ML-DFT-r2SCAN gives amorphous Fe$_{46}$Al$_{27}$Co$_{17}$P$_{10}$ alloy (at.%) (remark: a learned potential made the glass; the modulus is about 15% above a fully relaxed glass's) a Young's modulus (Y) of 148 GPa.
ML-r²SCAN+rVV10 gives a-Ge$_{56}$Te$_{15}$Se$_{14}$S$_{15}$ (at.%) (remark: a learned potential made the glass) a Young's modulus (Y) of 37 GPa.
ML-r²SCAN+rVV10 gives a-B$_{65}$F$_{35}$ (at.%, ρ = 1.817 g/cm³) (remark: a learned potential made the glass) a Young's modulus (Y) of 101 GPa.
ML-r²SCAN+rVV10 predicts that a-Si$_{0.8}$B$_{0.14}$W$_{0.06}$O$_{0.95}$N$_{0.69}$ (remark: a learned potential made the glass) has a Young's modulus (Y) of 125 GPa.
ML-r²SCAN+rVV10 gives amorphous Mo58Al27Ge15 oxide (remark: a learned potential made the glass) a Young's modulus (Y) of 50 GPa.
ML-r²SCAN+rVV10 gives a-Zn$_{0.49}$Nb$_{0.46}$B$_{0.05}$O$_{0.99}$N$_{0.49}$ (remark: a learned potential made the glass) a Young's modulus (Y) of 102 GPa.
ML-r²SCAN+rVV10 predicts that a-TeO$_{2}$–La$_{2}$O$_{3}$–Bi$_{2}$O$_{3}$–Ta$_{2}$O$_{5}$ (60.1 mol% TeO$_{2}$, 16.1 mol% La$_{2}$O$_{3}$, 11.9 mol% Bi$_{2}$O$_{3}$, 11.9 mol% Ta$_{2}$O$_{5}$) (remark: a learned potential made the glass) has a Young's modulus (Y) of 52 GPa.
ML-r²SCAN+rVV10 predicts that a-ZnO–Al$_{2}$O$_{3}$–Lu$_{2}$O$_{3}$ (82.4 mol% ZnO, 15.3 mol% Al$_{2}$O$_{3}$, 2.4 mol% Lu$_{2}$O$_{3}$) (remark: a learned potential made the glass) has a Young's modulus (Y) of 98 GPa.